CaBr2 (Pbca)
functional: ML-r2SCAN meta-GGA
shear modulus: 12.8 GPa

rhombohedral Hf-Pt-Ag-Al compound HfPtAgAl₅ (R-3m)
functional: ML-r2SCAN meta-GGA
shear modulus: 72 GPa

rhombohedral cesium platinum selenide (CsPt₂Se₃) (R-3m)
functional: ML-r2SCAN meta-GGA
shear modulus: 14.2 GPa

Ca8ZnAl2 (C2/m)
functional: ML-r2SCAN meta-GGA
shear modulus: 16.3 GPa

cubic HfKO₆SrW (F-43m)
functional: ML-r2SCAN+rVV10
shear modulus: 108 GPa

tetragonal Fe-Mg-Al compound Fe₃MgAl₄ (P4/mmm)
functional: ML-r2SCAN meta-GGA
shear modulus: 68 GPa

monoclinic Y-Zn-Pd compound YZn₃Pd₂ (C2/m)
functional: ML-r2SCAN meta-GGA
shear modulus: 27.5 GPa

tetragonal Al₁₁Cu₅LaMg₁₇Pd₈ (I4/mmm)
functional: ML-r2SCAN meta-GGA
shear modulus: 47.6 GPa